Estimated by a model fitted to DFT

* c-In2O3, substitutional Mn on the In sublattice paired with Ti substituting for In: ML-predicted HSE06 (remark: shallow levels aren't counted) (+3/+2) level measured from the valence band maximum 0.26 eV
* anatase TiO2, nearest-neighbor pair of an extra, interstitial Li atom and Ba on the Ti site: ML-HSE06 (remark: shallow levels aren't counted) location of ε(+1/-1) above the valence band edge 1.51 eV
* β-Si3N4 [P63/m], Hf_Si-Mn_i pair: ML-predicted HSE06 (remark: shallow levels aren't counted) transition level for -1/-2 relative to the VBM 5.11 eV
* monoclinic HfO2 [P21/c], C_i interstitial beside Fe on the Hf site: ML-predicted HSE06 (remark: shallow levels aren't counted) ε(+4/+3) above the valence band maximum 0.13 eV